Estimated by a model fitted to DFT

F in an interstitial position paired with an As-for-O substitution (Fᵢ–As_O) in monoclinic HfO₂ was studied in estimated hybrid DFT (HSE06), where its binding energy (positive if they attract) (As_O(+5) + F_i(-1) → As_O–F_i(+4)) equals 2.61 eV.
An O-site vacancy paired with a B-for-Zr substitution (VO–BZr) in m-ZrO₂ was studied in estimated hybrid DFT (HSE06) (remark: shallow levels aren't counted), where its transition level above valence band (+1/0) equals 4.28 eV.
V_Si-mediated Re_Si diffusion in diamond-cubic Si in Fd-3m (-1 charge state) was studied in ML-predicted DFT (r2SCAN), where its migration barrier equals 2.05 eV.
W interstitial migration in wurtzite GaN in P6₃mc (+4 charge state) was studied in ML-DFT (r2SCAN), where its migration barrier equals 1.48 eV.
Li in an interstitial position paired with Co in an interstitial position (Liᵢ–Coᵢ) in bixbyite In₂O₃ was studied in ML-hybrid DFT (HSE06) (remark: shallow levels aren't counted), where its transition level below conduction band (+4/+3) equals 2.19 eV.
Within surrogate hybrid DFT (HSE06), a F-for-O substitution paired with a B-for-Hf substitution (FO–BHf) in zircon-type HfSiO₄ (remark: shallow levels aren't counted) is found to have a transition level above valence band (-2/-3) of 6.77 eV.
Within ML-estimated hybrid DFT (HSE06), a Na-for-Hf substitution paired with a C-for-O substitution (NaHf–CO) in HfZrO₄ in Pc (alloy with ordered site occupancy) is found to have a binding energy (positive if they attract) (Fermi level at mid-gap) of 3.33 eV.
Within ML-predicted hybrid DFT (HSE06), Cu in an interstitial position paired with a Si-for-Zn substitution (Cuᵢ–Si_Zn) in zinc-blende ZnSe is found to have a binding energy (positive if they attract) (between neutral defects) of 0.96 eV.
Within ML-estimated hybrid DFT (HSE06), N in an interstitial position paired with a Ga-for-Si substitution (Nᵢ–Ga_Si) in 4H-SiC in P6₃mc (remark: shallow levels aren't counted) is found to have a transition level above valence band (+2/+1) of 0.11 eV.
Within ML-predicted hybrid DFT (HSE06), Na in an interstitial position paired with an Ag-for-Si substitution (Naᵢ–Ag_Si) in beta-Si₃N₄ (remark: shallow levels aren't counted) is found to have a transition level above valence band (0/-1) of 1.48 eV.
V_C-mediated Bi_C diffusion in diamond-cubic C in Fd-3m (+1 charge state) was studied in estimated DFT (r2SCAN), where its migration barrier equals 11.41 eV.
Sn interstitial migration in rhombohedral LaAlO₃ in R-3c (+4 charge state) was studied in estimated DFT (r2SCAN), where its migration barrier equals 2.2 eV.